Task: estimate the ML-r2SCAN+rVV10 result for a (0001) slab of PdSr [P63/mmc].
Answer: E_surf 0.79 J/m2